Rough figures, taken from calculations and perturbed at random

beta-Ga2O3 [C2/m], Ti at a Ga site by approximate HSE06 -> +1/0 level, VBM-referenced 2.92 eV
C, Cu interstitial, q = +1, diamond-cubic by approximate HSE06 (remark: The lowest form's or the saddle's largest moves, in the smaller cell and then in HSE06, add up to over 0.8 Å, so HSE06's value is less sure) -> migration barrier (in all three dimensions) 0.63 eV
α-Al2O3, 1NN complex of Ca on the Al sublattice with one Mg atom in place of a host Al atom by approximate HSE06 (remark: the host may rearrange around Ca_Al–Mg_Al(+1)) -> energy released by the reaction Ca_Al(+1) + Mg_Al(0) → Ca_Al–Mg_Al(+1) 1.15 eV
Si2N2O [Cmc21], first-neighbour pair formed by an empty O lattice site and F on the O sublattice by approximate HSE06 -> binding energy of the pair in charge state +1 0.02 eV
quartz (SiO2) [P3221], complex of a N_O substitution and a Li_i interstitial by approximate HSE06 (remark: the host may rearrange around N_O–Li_i(-2); some electrons of N_O–Li_i(-2) may be the host's own; the host may rearrange around Li_i(-1)) -> Fermi-level-dependent binding energy at the conduction band's bottom -0.03 eV
CdTe [F-43m], Na migration by the vacancy mechanism, zinc-blende, on Cd's site, paired with a vacancy of Cd, charge -3 by approximate r2SCAN (remark: The guest and the vacancy have formal charges of one sign, so they may repel, and be kept together only by the definition; In r2SCAN a form with the empty site further from the guest, or the host further rearranged, lies up to 0.2 eV below the lowest compact form) -> long-range migration barrier (in all three dimensions) 0.89 eV
wurtzite ZnO, Ag on the Zn site paired with Mg at a Zn site by approximate HSE06 -> binding energy (positive if they attract) (Ag_Zn(0) + Mg_Zn(0) → Ag_Zn–Mg_Zn(0)) 0.08 eV
polar orthorhombic HfO2 [Pca21], 1NN complex of a vacancy on the Hf sublattice with the F-on-O substitution by approximate HSE06 (remark: F_O–v_Hf can rearrange into a lower defect) -> transition level above valence band (-1/-3) 1.56 eV
zinc-blende ZnSe [F-43m], nearest-neighbor pair of interstitial hydrogen and aluminum at a zinc site by approximate HSE06 -> pair binding energy at total charge +2 -0.63 eV
cubic InP [F-43m], complex of a Si atom occupying an In site and a P vacancy by approximate HSE06 (remark: at or just beyond a band edge in HSE06) -> transition level for 0/-1 relative to the VBM 0.82 eV
A-type La2O3, nearest-neighbor pair of an O interstitial and a Si atom occupying a La site by approximate HSE06 (remark: the host may rearrange around O_i(+2)) -> defect-pair binding energy for Si_La(+1) + O_i(+2) → Si_La–O_i(+3) 0 eV
silicon, nearest-neighbour pair of substitutional Sb on the Si site and Au occupying one Si site by approximate HSE06 -> neutral complex dissociation energy 0.66 eV